Estimates, from a fitted model

ML-estimated linear expansion coefficient [10⁻⁶/K]
YEuPO 12.5
thallium zinc gallium sulfide TlZn2GaS4 9.8
Pd(LaB)2 [No. 65] 9.5
Cd2AsN3 5.8
zinc iron oxide Zn0.2Fe2.63O4 9.3
Li2Ti2O5 14.0
barium aluminum fluoride Ba6AlF15 20.0
silver aluminum tin oxide AgAl5Sn3O14 5.2